# Neural-network predictions for materials that may not exist

Calculations on SrSnTeO$_6$ (P$\bar{3}$1c) with ML-r2SCAN (remark: without LO-TO splitting) yield a highest-frequency Γ mode without LO–TO splitting of 697 cm-1.